{"formula": "CuRb4F7", "sg": "R3, No. 146", "xc": "ML-r2SCAN", "hole effective mass mh* [mₑ]": 48}
{"formula": "Sc2YCs3Se6", "sg": "P4_32_12, No. 96", "xc": "ML-r2SCAN+rVV10", "hole effective mass mh* [mₑ]": 0.83}
{"formula": "LaK2SbTe4", "sg": "P2/m, No. 10", "xc": "ML-r2SCAN+rVV10", "hole effective mass mh* [mₑ]": 0.99}
{"formula": "WZnSrBaO6", "sg": "P-6c2, No. 188", "xc": "ML-r2SCAN", "hole effective mass mh* [mₑ]": 2.39}
{"formula": "Mo2Cu3SO12", "sg": "I-4c2, No. 120", "xc": "ML-r2SCAN", "hole effective mass mh* [mₑ]": 8.0}
{"formula": "Ba2SiGeAs3P", "sg": "C2/c, No. 15", "xc": "ML-r2SCAN+rVV10, averaged at 300 K", "average hole effective mass [mₑ]": 0.72}
{"formula": "LiPu7Zn7Ag2F48", "sg": "P-3m1", "xc": "ML-r2SCAN", "hole effective mass mh* [mₑ]": 20.9}
{"formula": "Cs4Zn2HgBr10", "sg": "Cmmm", "xc": "ML-r2SCAN+rVV10", "hole effective mass mh* [mₑ]": 1.94}
{"formula": "GdNa3Br6", "sg": "P2_1/c, No. 14", "xc": "ML-r2SCAN+rVV10", "hole effective mass mh* [mₑ]": 3.20}
{"formula": "MoNi4Pu3Cl24", "sg": "P2_1, No. 4", "xc": "ML-r2SCAN+U+rVV10", "hole effective mass mh* [mₑ]": 11.0}
{"formula": "HgSr2Li6O6", "sg": "R-3, No. 148", "xc": "ML-r2SCAN", "hole effective mass mh* [mₑ]": 2.73}
{"formula": "HgSnV2O8", "sg": "C2/m", "xc": "ML-r2SCAN", "hole effective mass mh* [mₑ]": 2.35}